{"compound": "Mg0.25Zn0.75Se/Ga0.875Al0.125As heterojunction, (001) orientation, at the in-plane lattice constant of AlP", "method": "ML-HSE06+SOC", "remark": "this method failed a lab check", "conduction-band edge of Al0.125Ga0.875As above that of Zn0.75Mg0.25Se [eV]": 0.12}
{"compound": "MoN6Zr3", "space_group": "Cmc2_1, orthorhombic", "system": "(110) facet, from the bulk band edges", "method": "ML-r2SCAN", "ionization energy [eV]": 5.50}
{"compound": "GdFeSb2", "space_group": "Cm", "method": "ML-r2SCAN", "ΔHf [eV per atom]": -0.54}
{"compound": "amorphous Ge2Se90Si8", "method": "ML-r2SCAN+rVV10", "remark": "a learned potential made the glass", "modulus of elasticity [GPa]": 11.6}
{"compound": "Si0.4375Ge0.5625/Ge0.9375Sn0.0625 on Ge(110)", "method": "ML-HSE06+SOC", "remark": "this method failed a lab check", "conduction-band edge of Ge0.9375Sn0.0625 above that of Si0.4375Ge0.5625 [eV]": 0.02}
{"compound": "largely disordered AlY on amorphous HfO2", "method": "ML-r2SCAN", "remark": "a learned potential made the glass", "unrelaxed W_sep [J m-2]": 3.33}
{"compound": "amorphous B2O3-TiO2-La2O3 (29.1 mol% TiO2 and 13.7 mol% La2O3, balance B2O3)", "method": "ML-r2SCAN", "remark": "a learned potential made the glass", "static relative permittivity": 9.9}
{"compound": "Sr2Ge6Te2S9", "space_group": "Pca21", "system": "S migration by the vacancy mechanism, charge: -2, path: the easiest", "method": "ML-r2SCAN+rVV10 on a learned potential's paths", "Em [eV]": 0.76}
{"compound": "β-Ga2O3(001) with a PtGa2 overlayer", "method": "ML-r2SCAN", "interfacial energy γ [J m-2]": 1.29}
{"compound": "amorphous Al0.9Mg0.07Sr0.03OxNy (N/(N+O) = 0.19)", "method": "ML-r2SCAN+rVV10", "remark": "a learned potential made the glass", "modulus of elasticity [GPa]": 163}
{"compound": "Fm-3m NaCl(100) on P213 CoSi(100)", "method": "ML-r2SCAN+rVV10", "remark": "this method failed a lab check", "work of separation (WoS) [J m-2]": 0.55}
{"compound": "Ag2Te3Zr", "space_group": "C2/m, monoclinic", "method": "ML-r2SCAN", "electronic contribution to the dielectric constant from r2SCAN": 12.8}
{"compound": "BeGa2N4Sn", "space_group": "Pmn2_1, orthorhombic", "system": "(010) facet", "method": "ML-r2SCAN", "specific surface energy [J m-2]": 1.49}
{"compound": "Hf2ZnZr3", "space_group": "P4/mmm, tetragonal", "method": "ML-r2SCAN", "estimated bandgap [eV]": 0.00}
{"compound": "1L-InSe contacted by VS2", "method": "ML-r2SCAN+rVV10", "unrelaxed work of adhesion [J m-2]": 0.25}
{"compound": "AgGaSeTe", "space_group": "Cc, monoclinic", "system": "point defect Sr(Ag)", "method": "ML-HSE06", "remark": "further charges may be stable", "transition level ε(0/+1) measured from the VBM [eV]": 1.29}
{"compound": "AgO6TeTi", "space_group": "C2/c, monoclinic", "method": "ML-r2SCAN", "ΔHf [eV per atom]": -1.56}
{"compound": "BaF5Ga", "space_group": "P2_12_12_1, orthorhombic", "system": "point defect S(F), optimal growth conditions for forming the defect", "method": "ML-r2SCAN with HSE06 band edges", "remark": "further charges may be stable", "formation energy ΔEf with the Fermi level at the center of the bandgap [eV]": 2.26}
{"compound": "BiCu16Mn15Te16S16", "space_group": "C2", "system": "(20-3) surface", "method": "ML-r2SCAN", "specific surface energy [J m-2]": 0.39}
{"compound": "amorphous Zn52Si35La13 oxide", "method": "ML-r2SCAN+rVV10", "remark": "a learned potential made the glass", "gravimetric density [g/cm3]": 4.50}
{"compound": "AuAgCl4 in bilayer form", "method": "ML-r2SCAN+rVV10", "remark": "this method failed a lab check", "reversible work of separation per unit interface area [J m-2]": 0.233}
{"compound": "ZnO(11−20) with a NiAl(110) overlayer", "method": "ML-r2SCAN+rVV10", "remark": "this method failed a lab check", "interfacial cleavage energy [J m-2]": 1.58}
{"compound": "As2In5P3Se20", "space_group": "P1, triclinic", "method": "ML-r2SCAN and r2SCAN+rVV10", "ε(0)": 10.9}
{"compound": "LiGd4H5C3O10", "space_group": "Amm2, orthorhombic", "method": "ML-HSE06", "estimated bandgap [eV]": 5.28}
{"compound": "Ac4BaO6", "space_group": "P4/mmm, tetragonal", "method": "ML-r2SCAN", "orientation-averaged linear expansion coefficient α(300 K) [ppm/K]": 10.7}
{"compound": "a-Al2O3 with a Ru3Zr overlayer", "method": "ML-r2SCAN", "remark": "a learned potential made the glass", "unrelaxed W_sep [J m-2]": 2.49}
{"compound": "Mg0.3125Hg0.6875Te/Hg0.125Cd0.25Mg0.625Te heterojunction, (110) orientation, at the in-plane lattice constant of Hg0.4375Mg0.5625Te", "method": "ML-HSE06+SOC", "remark": "this method failed a lab check", "valence-band edge of Hg0.6875Mg0.3125Te above that of Hg0.125Cd0.25Mg0.625Te [eV]": 0.51}
{"compound": "Al2Rb2SSe3", "space_group": "P-42_1m, tetragonal", "system": "point defect Mg(Al)", "method": "ML-r2SCAN with HSE06 band edges", "remark": "further charges may be stable", "transition level ε(−1/0) measured from the VBM [eV]": 0.97}
{"compound": "CuAlO2(01−12) with a V(110) overlayer", "method": "ML-r2SCAN+rVV10", "remark": "this method failed a lab check", "interfacial cleavage energy [J m-2]": 2.62}
{"compound": "EuMoO8P2", "space_group": "P-1, triclinic", "system": "point defect V(O)^{0}, O-rich conditions", "method": "ML-r2SCAN+U", "E_form [eV]": 3.58}
{"compound": "CdGaNO", "space_group": "Pca2_1, orthorhombic", "method": "ML-r2SCAN", "direction-averaged phonon thermal conductivity of the isotopically pure crystal at room temperature from the Boltzmann transport equation with r2SCAN [W/(m K)]": 15.5}
{"compound": "BeRu2O4", "space_group": "P21/c", "system": "Ru vacancy, in the growth that favours it most", "method": "ML-r2SCAN with HSE06 band edges", "remark": "further charges may be stable", "formation energy ΔEf with the Fermi level at the center of the bandgap [eV]": 1.15}